Formula	Symmetry	System	Functional	Remark	Result
hafnium aluminum oxide HfAlO₃	#15	(1 0 1̄) surface plane, from the bulk band edges	ML-HSE06	-	ionization potential 4.28 eV
amorphous Si₀.₇₅Ta₀.₁₄Ba₀.₁₁O₀.₇₄₇N₀.₈₀₉	-	-	ML-r2SCAN with HSE06's shift	a learned potential made the glass; this method failed a lab check	estimated Tauc gap 3.72 eV
cesium potassium gallium antimonide Cs₆K₃GaSb₄	#194	at 300 K	ML-r2SCAN+rVV10	-	isotopically pure lattice thermal conductivity 0.43 W/(m K)
ruthenium containing dissolved iron at 600 kelvin	-	-	ML-r2SCAN	-	free energy of segregation to grain boundaries -0.28 eV
Co-Rh-Ga compound CoRhGa₂	#225	-	ML-r2SCAN	-	plasma frequency 4.67 eV
barium lutetium sulfide BaLu₂S₄	#63	(0 1 0) surface plane	ML-r2SCAN+rVV10	-	ionization potential 5.55 eV
C₂₀H₂₀CuN₁₀O₈	#2	-	ML-r2SCAN+rVV10	-	estimated band gap 1.74 eV
BaAg2Br4	I-42d	-	ML-r2SCAN+rVV10	-	bulk modulus 28.9 GPa
Sc-Mn-Pd compound Sc₂MnPd₅	#55	-	ML-r2SCAN	-	estimated band gap 0.00 eV
Nb₄N₅ deposited on indium arsenide (110)	-	-	ML-r2SCAN	-	interface energy 1.61 J/m²
amorphous Sn33Ga30Zn27Si10 oxide	-	-	ML-r2SCAN+rVV10	a learned potential made the glass	Young's modulus 110 GPa
zinc vanadium sulfide Zn₄VS₅	#1	at 300 K	ML-r2SCAN	-	isotopically pure lattice thermal conductivity 14.2 W/(m K)
amorphous (HfO₂)₀.₆₆₇(In₂O₃)₀.₃₃₃	-	-	ML-r2SCAN+rVV10	a learned potential made the glass	density 8.20 g/cm³
amorphous SiO2/HfO2 with an oxide layer of 50% Nd and 50% Ce, at 10.9×10¹⁴ cations/cm²	-	-	ML-r2SCAN	a learned potential made the glass; this method failed a lab check; the HfO2 is largely crystalline	threshold shift -0.511 V
chromium dioxide (100) (P4₂/mnm)/RbLaO₂(101̄4) (R3̄m) stack, fit 2	-	-	ML-r2SCAN+rVV10 with HSE06 band edges	this method failed a lab check	electron barrier 4.01 eV
amorphous Hf56Zr44 oxynitride with 27% N	-	-	ML-r2SCAN+rVV10	a learned potential made the glass	Young's modulus 155 GPa